TiGe11N16 [Pm] by ML-DFT-HSE06 -> predicted least direct gap 3.62 eV